Provenance: each value below was estimated by a machine-learned model emulating the named method, and none was calculated or measured. Some random noise has been added.

Applied to one Fe atom in an interstitial position added to a monovacancy with two Zn substituted in its first shell in diamond-cubic Ge (Fd-3m) (remark: all defects neutral), ML-estimated HSE06 hybrid DFT gives the binding energy of the added interstitial as 2.3 eV.
If ML-estimated HSE06 hybrid DFT is used for a Ru–Ag defect pair (Ruᵢ–Ag_Ge) in Ge, the resulting binding energy E_b (energy released on pairing) for neutral defects is 1.7 eV.
The table lists the ML-estimated HSE06 hybrid DFT total binding energy (neutral cluster relative to all its separate neutral parts, positive if bound) for the vacancy-dopant cluster Be2GeV in diamond cubic Si (Fd-3m) as 3.5 eV.
For a system consisting of a hafnium–nitrogen defect pair (Hf<sub>i</sub>–N<sub>i</sub>) in zinc blende SiGe (F-43m, an ordered alloy), the ML-estimated HSE06 hybrid DFT binding energy (positive if they attract) (between neutral defects) is about 2.2 eV.
For reference, the ML-estimated HSE06 hybrid DFT binding energy (positive if they attract) (between neutral defects) for the Cd_Ge–Zr_i pair in zinc blende SiGe (F-43m, cubic, long-range-ordered alloy) is 1.9 eV.
The ML-estimated HSE06 hybrid DFT result for the binding energy (positive if they attract) (between neutral defects) of N on Si's site next to interstitial H in zinc-blende SiGe (F-43m, an ordered alloy) is 1.94 eV.
As for Si-I containing the Mo interstitial attached to a vacancy with two Ge on neighbouring lattice sites, the interstitial binding energy (relative to the existing neutral cluster and a distant neutral interstitial, positive if bound) with ML-estimated HSE06 hybrid DFT comes out at about 3.04 eV.
Based on ML-estimated HSE06 hybrid DFT, the interstitial trapping energy (energy before capture minus energy after, neutral charge states throughout) for elemental silicon-I containing an extra Cu atom between lattice sites attached to a monovacancy with four As substituted in its first shell is estimated at about 3.08 eV.
For Si-I containing the N_i defect attached to the Bi3V complex (remark: all defects neutral), we find the ML-estimated HSE06 hybrid DFT binding energy of the added interstitial to be 2.16 eV.
This section concerns the manganese–ruthenium complex (MnGe–RuGe) in α-Ge, whose Eb (energy cost of separating the pair) for neutral pair from neutral constituents in ML-estimated HSE06 hybrid DFT is about 1.03 eV.
Question: For In on Ge's site next to interstitial Cr in zinc-blende SiGe (F-43m, an ordered alloy), what is the binding energy (positive if they attract) (between neutral defects) in ML-estimated HSE06 hybrid DFT? Answer: 1.20 eV.
The ML-estimated HSE06 hybrid DFT value of the interstitial binding energy (relative to the existing neutral cluster and a distant neutral interstitial, positive if bound) for a dopant-vacancy complex of composition BV in diamond cubic Si (Fd-3m) with Hf at an interstitial site attached is about 4.50 eV.
The trapping energy (energy released when the neutral cluster binds one more neutral interstitial) obtained with ML-estimated HSE06 hybrid DFT for the Pd interstitial added to a vacant site bordered by three Ga in substitutional positions in diamond-cubic germanium is 3.1 eV.
For the sequential binding energy (energy with which the preformed neutral cluster holds one further neutral interstitial) for the Cr interstitial held at the Zn3V cluster in diamond-cubic Ge (Fd-3m), the ML-estimated HSE06 hybrid DFT value is about 1.87 eV.
